Machine-learning estimates, not calculations

Crystal, Theory, Remark, Result
cubic C(111)/hexagonal ZnS(0001)B junction, ML-predicted r²SCAN+rVV10, -, ideal work of separation (W_sep) 2.32 J/m²
P63/mmc Nb2AlC(10-10) on Im-3m Fe(110), ML-predicted r²SCAN+rVV10, -, ideal work of separation (W_sep) 2.72 J/m²
Pnma IrSi(011) on Pm-3m BaMoO3(100), ML-predicted r²SCAN+rVV10, -, ideal work of separation (W_sep) 2.13 J/m²
cubic LaPd3(100)/wurtz-stannite AgCd2GaS4(100) junction, ML-predicted r²SCAN+rVV10, this method failed a lab check: work of separation, ideal work of separation (W_sep) 1.78 J/m²
hexagonal ZrNi3(10-10)/orthorhombic Ni3B(010) junction, ML-predicted r²SCAN+rVV10, -, ideal work of separation (W_sep) 5.24 J/m²
orthorhombic CaCl2(010)/L-Mg2NF(001) junction, ML-predicted r²SCAN+rVV10, -, ideal work of separation (W_sep) 0.47 J/m²
Pm-3m KZnF3(110) on Fd-3m Ge(110), ML-predicted r²SCAN+rVV10, -, ideal work of separation (W_sep) 0.93 J/m²
C2/m TaAs2(10-1) on Fm-3m TbN(100), ML-predicted r²SCAN+rVV10, this method failed a lab check: work of separation, ideal work of separation (W_sep) 1.04 J/m²
cubic VH2(111)/β-WP2(021) junction, ML-predicted r²SCAN+rVV10, -, ideal work of separation (W_sep) 1.54 J/m²
R-3m LaCuO2(01-12) on Fm-3m MgSe(100), ML-predicted r²SCAN+rVV10, -, ideal work of separation (W_sep) 1.03 J/m²
hexagonal Nd(0001)/cubic Mg2Ge(110) junction, ML-predicted r²SCAN+rVV10, this method failed a lab check: work of separation, ideal work of separation (W_sep) 1.63 J/m²
orthorhombic AuSn4(001)/hexagonal AlB2(10-11) junction, ML-predicted r²SCAN+rVV10, -, ideal work of separation (W_sep) 1.1 J/m²
Al3Sc(111) bonded to Si-terminated La2SiO5(010), ML-predicted r²SCAN+rVV10, this method failed a lab check: a work of adhesion's change between two substrates, separation work 0.97 J/m²
L12 HfIr3(111)/rhombohedral B13C2(0001) junction, ML-predicted r²SCAN+rVV10, -, ideal work of separation (W_sep) 5.88 J/m²
orthorhombic InBr(110)/cubic AlAs(110) junction, ML-predicted r²SCAN+rVV10, -, ideal work of separation (W_sep) 0.6 J/m²
L10 MnPt(110)/cubic YZn(100) junction, ML-predicted r²SCAN+rVV10, -, ideal work of separation (W_sep) 3.39 J/m²
Fm-3m CoSi2(111) on P6/mmm ZrB2(10-11), ML-predicted r²SCAN+rVV10, -, ideal work of separation (W_sep) 3.03 J/m²
orthorhombic ZrSi(001)/rhombohedral B13C2(0001) junction, ML-predicted r²SCAN+rVV10, -, ideal work of separation (W_sep) 3.19 J/m²
cubic HfPdSn(100)/zinc-blende ZnTe(110) junction, ML-predicted r²SCAN+rVV10, -, ideal work of separation (W_sep) 1.13 J/m²
cubic YSe(100)/bcc Na(100) junction, ML-predicted r²SCAN+rVV10, -, ideal work of separation (W_sep) 0.46 J/m²
marcasite-type CuSe2(010)/kagome CoSn(20-21) junction, ML-predicted r²SCAN+rVV10, -, ideal work of separation (W_sep) 1.41 J/m²
cubic YB12(111)/CsCl-type TmTl(110) junction, ML-predicted r²SCAN+rVV10, -, ideal work of separation (W_sep) 3.21 J/m²
A15 Nb3Te(111)/B2 TiRe(111) junction, ML-predicted r²SCAN+rVV10, -, ideal work of separation (W_sep) 6.23 J/m²
fcc Al(111)/orthorhombic Cu2GeTe3(121) junction, ML-predicted r²SCAN+rVV10, -, ideal work of separation (W_sep) 1.02 J/m²